Machine-learning estimates, not calculations

Compound & Symmetry & Case & Theory & Result \\
\hline
monoclinic ZrO$_2$ & P2$_1$/c & tin on the zirconium site adjacent to calcium on the zirconium site & ML-estimated HSE06 hybrid DFT & E$_b$ (Ca$_{\mathrm{Zr}}^{×}$ + Sn$_{\mathrm{Zr}}^{×}$ -> (Ca$_{\mathrm{Zr}}$-Sn$_{\mathrm{Zr}}$)$^{×}$, isolated defects minus complex) 0.41 eV \\
β-Si$_3$N$_4$ & - & lithium interstitial defect adjacent to zirconium on the silicon site & estimated HSE06 hybrid DFT & E$_b$ (Zr$_{\mathrm{Si}}^{×}$ + Li$_{\mathrm{i}}^{•}$ -> (Zr$_{\mathrm{Si}}$-Li$_{\mathrm{i}}$)$^{•}$, isolated defects minus complex) 0.25 eV \\
4H-SiC & P63mc & Ti on C's site next to interstitial C & ML-estimated HSE06 hybrid DFT & E$_b$ (Ti$_{\mathrm{C}}^{×}$ + C$_{\mathrm{i}}$′ -> (Ti$_{\mathrm{C}}$-C$_{\mathrm{i}}$)′, isolated defects minus complex) 1.32 eV \\
alpha-Al2O3 & R-3c & Ga on Al's site next to interstitial Co & ML-estimated HSE06 hybrid DFT & E$_b$ (neutral pair from neutral constituents, isolated defects minus complex) 0.57 eV \\